Formula	Space group	Case	Functional	Remark	Result
Bi2Ag3Pt	Cm	-	ML-r2SCAN	-	bulk modulus B0 82 GPa
CaH28C26O10	I4/mmm	calculated at 300 K	ML-r²SCAN+U	-	κL (isotopically pure) 1.76 W/(m K)
Sn(100) on YSi(010) (CrB structure)	-	-	ML-r²SCAN+rVV10	this method failed a lab check	ideal work of separation (W_sep) 1.64 J m-2
Sr5Si2N6	C2/m	native Si interstitial	ML-r²SCAN with HSE06 band edges	further charges may be stable	charge-state transition level (+1/0) referenced to the VBM 1.83 eV
Ti4P3 on a F-terminated diamond(100) substrate	-	-	ML-r2SCAN	-	interfacial energy γ -2.28 J m-2
P4/mbm KAlF4(102) on P4_2/mnm ZnF2(100)	-	-	ML-r²SCAN+rVV10	this method failed a lab check	separation work 0.76 J m-2
Nb3Sn on an AlGaSb2(001) substrate	-	-	ML-r2SCAN	-	interfacial energy γ 0.73 J m-2
Ti3Mg	P4_2/n	neutral Mg monovacancy, Mg-rich	ML-r2SCAN	-	energy of formation 1.96 eV
Ba2TiSiP4	P-4m2	(112) surface	ML-r2SCAN	-	surface energy σ 0.63 J m-2
Rh2TeO6	P4_2/mnm	-	ML-r²SCAN+U	-	bulk modulus B0 228 GPa
Zn7TaSi2N9	I-4	-	ML-r2SCAN	-	average electron effective mass 0.34 m_e
In0.125Ga0.875As0.1875Sb0.8125/Si1−xGex (x = 0.53125) on GaP(110)	-	-	ML-HSE06 + SOC	this method failed a lab check	electron barrier from In0.125Ga0.875As0.1875Sb0.8125 into Si0.46875Ge0.53125 0.24 eV
Cmcm ScSi(010) on P2_1/m Zn3Mo2O9(001)	-	-	ML-r²SCAN+rVV10	this method failed a lab check	separation work 1.94 J m-2
YHf3N3	P21/m	(12-1) surface	ML-r2SCAN	-	surface energy σ 1.60 J m-2
melt-quenched amorphous Ba72Sn3Se13S12 (at.%)	-	-	ML-r²SCAN+rVV10	a learned potential made the glass	energy of formation -0.98 eV atom⁻¹
GaIn3Te6	P2_1	-	ML-r2SCAN	-	clamped-ion permittivity ε∞ computed with the r2SCAN functional 8.8
BaAg2InAl	I-4m2	-	ML-r2SCAN	-	estimated E_gap 0.00 eV
Ge1−xSnx (x = 0.03125)/Si on Si0.5Ge0.5(001)	-	-	ML-HSE06 + SOC	this method failed a lab check	hole barrier from Ge0.96875Sn0.03125 into Si 0.87 eV
melt-quenched amorphous ZnO-SnO2 (molar ratio 92:8)	-	-	ML-r²SCAN+rVV10	a learned potential made the glass	energy of formation -1.56 eV atom⁻¹
Al0.75Ga0.25As0.5625P0.4375/InxAl1−xP (x = 0.25) on InP(001)	-	-	ML-HSE06 + SOC	this method failed a lab check	electron barrier from Al0.75Ga0.25As0.5625P0.4375 into In0.25Al0.75P -0.04 eV
CdAlSbSe	Pca2_1	-	ML-r²SCAN+rVV10	-	bulk modulus B0 54 GPa
BePd on a N-terminated diamond(110) substrate	-	-	ML-r2SCAN	-	interfacial energy γ 5.06 J m-2
P4/mmm CuAu(110) on R-3c Ga2O3(01-12)	-	-	ML-r²SCAN+rVV10	this method failed a lab check	separation work 1.34 J m-2
melt-quenched amorphous Ge54Si7Te12Se27 (at.%)	-	-	ML-r²SCAN+D3	a learned potential made the glass	estimated Eg excluding tail states 1.23 eV
MoPo2	P-3m1	(01-12) surface	ML-RPBE	-	RPBE Ead(OOH) 3.91 eV
Ti3TaC4	Pm-3m	(100) surface	ML-r2SCAN	-	fluorine adsorption energy calculated with the r²SCAN functional -0.84 eV
amorphous Si69B22Co9 oxide	-	-	ML-r²SCAN+rVV10	a learned potential made the glass	elastic modulus (E) 53 GPa
TbTe2	P63/mmc	-	ML-r²SCAN+rVV10	-	elastic shear modulus 9.3 GPa
NaNb2O4	Pm	-	ML-r²SCAN+rVV10	-	unscreened plasma frequency 2.06 eV
Sr2Ti2InI3O5	P-1	-	ML-r2SCAN	-	static k value 20.0
SrYNi2Ge4	Amm2	(110) surface	ML-r2SCAN	-	surface energy σ 1.08 J m-2
CaSc4B4OC2	P3m1	-	ML-r2SCAN	-	formation energy -1.13 eV atom⁻¹